Estimated by a model fitted to DFT

{"compound": "monoclinic tantalum ditelluride (20-1)/cubic ceria(111) interface", "method": "estimated r²SCAN+rVV10", "remark": "this method failed a lab check: work of separation", "ideal work of separation [J/m2]": 0.45}
{"compound": "orthorhombic SrSn(001)/tetragonal iron platinum (100) interface", "method": "estimated r²SCAN+rVV10", "ideal work of separation [J/m2]": 2.33}